Estimates, from a fitted model

# ML-estimated band gap [electronvolts]; ML-estimated enthalpy of formation ΔH_f [eV/atom]
Cu0.18HfSe1.5O0.5: 1.20 -1.9
BeP2Si: 2.02 -0.50
Mg2BaB2Se6: 2.84 -1.1
CuAl0.79Ga0.21Te2: 1.77 -0.44
Mg6Li3N5: 3.12 -0.8
Ag2K2SiS4: 3.10 -0.9
Bi2MnO6: 1.26 -1.4
Y2Ti0.9Ge0.1SnO7: 3.87 -3.2